Learned estimates of DFT results for possibly hypothetical materials (not simulated directly)

* triclinic NaY(CO3)F2 [#1]: ML-DFT-HSE06 predicted band gap 7.29 eV
* monoclinic Sr4CaHf3Ag6O14 [#4]: ML-G0W0 with spin-orbit coupling predicted band gap 3.37 eV
* monoclinic AgLa3Ta2O8F4 [#15]: ML-DFT-HSE06 predicted band gap 4.70 eV
* monoclinic C8H9NO6 [#7]: ML-DFT-HSE06 predicted band gap 4.21 eV
* monoclinic TmMoO4I [#12]: ML-DFT-HSE06 (remark: 4f levels left out) predicted band gap 1.86 eV
* Sc2GeO [R-3m]: ML-DFT-HSE06 predicted band gap 0.00 eV
* Cs3Mg2Cl7 [I4/mmm]: ML-DFT-HSE06 predicted band gap 6.12 eV
* triclinic Nb3VIn3SiBO15 [#2]: ML-DFT-HSE06 predicted band gap 1.96 eV
* Ba2YBiSe6 [R-3]: ML-DD-r²SCANH with spin-orbit coupling predicted band gap 1.07 eV
* Ba2LuV2Co9O20 [P212121]: ML-DFT-HSE06 predicted band gap 2.38 eV
* monoclinic K2MnNbVO7 [#15]: ML-DFT-HSE06 predicted band gap 3.28 eV
* triclinic Nb2SbBrCl2O6 [#1]: ML-DFT-HSE06 predicted band gap 2.81 eV
* monoclinic SrCuVO4F [#15]: ML-DFT-HSE06 predicted band gap 3.92 eV
* CaHf4TiV4PtSb6 [P3m1]: ML-DFT-HSE06 predicted band gap 0.00 eV
* tetragonal Zn4CoS5 [#82]: ML-QSGW predicted band gap 4.17 eV
* tetragonal MgCdSnSe4 [#82]: ML-DFT-HSE06 predicted band gap 2.21 eV
* tetragonal RuSi2O6 [#136]: ML-DFT-HSE06 predicted band gap 2.31 eV
* tetragonal Tl2CdGeTe4 [#121]: ML-HSEsol predicted band gap 0.66 eV
* monoclinic LaThTi6Bi6Te6 [#5]: ML-DFT-HSE06 predicted band gap 0.30 eV
* tetragonal AmWN3 [#76]: an ML model of an optimally tuned hybrid with spin-orbit coupling predicted band gap 1.08 eV
* monoclinic Ag2CdSnTe3S [#8]: ML-HSE06+D3 predicted band gap 0.75 eV
* Sn24H24MnN6O10 [P-1]: ML-DFT-HSE06 predicted band gap 1.66 eV
* RbAuBrCl2 [C2/m]: ML-DFT-HSE06 predicted band gap 1.10 eV
* tetragonal Bi24O37 [#81]: ML-QSGW predicted band gap 3.11 eV
* orthorhombic AuAlSeS [#19]: ML-DD-RSH-CAM with spin-orbit coupling predicted band gap 3.19 eV
* monoclinic LaYO2(O2) [#11]: ML-G0W0 with spin-orbit coupling predicted band gap 6.05 eV
* monoclinic SrPb4Sn2Ti3O15 [#6]: ML-DFT-HSE06 predicted band gap 3.39 eV
* triclinic WSb3C8Ag8H20F24 [#2]: ML-DFT-HSE06 predicted band gap 1.23 eV
* monoclinic AgGeBr4 [#10]: ML-DFT-HSE06 predicted band gap 0.21 eV
* monoclinic C14H13NOS [#4]: ML-DFT-HSE06 predicted band gap 3.87 eV
* rhombohedral Nb3Zn10Ni2Pd15 [#160]: ML-DFT-HSE06 predicted band gap 0.00 eV
* LaYThO6 [Imm2]: ML-DFT-HSE06 predicted band gap 4.08 eV